# Neural-network predictions for possibly hypothetical materials (not calculations)

When an antimony substitutional on germanium in ordered Ge<sub>0.1875</sub>Si<sub>0.8125</sub> in P1, triclinic is calculated with ML-HSE (remark: further charges may be stable), the transition level below conduction band (0/-1) is 0.0 eV.

We ran ML-r2SCAN+rVV10 with HSE06 band edges on a bromine substitutional on selenium in Zn<sub>2</sub>HgSe<sub>3</sub> in Cc, monoclinic (remark: further charges may be stable) and found that its transition level below conduction band (0/-1) is 0.0 eV.

We ran ML-HSE on a missing silver atom in CaAg<sub>2</sub>CTe<sub>4</sub> in I-42m, tetragonal (remark: further charges may be stable) and found that its transition level below conduction band (0/-1) is 1.0 eV.

When an aluminum substitutional on titanium in CaTi<sub>2</sub>O<sub>10</sub>P<sub>2</sub> in Pna2<sub>1</sub>, orthorhombic is calculated with ML-r2SCAN with HSE06 band edges (remark: further charges may be stable), the transition level below conduction band (0/-1) is 3.2 eV.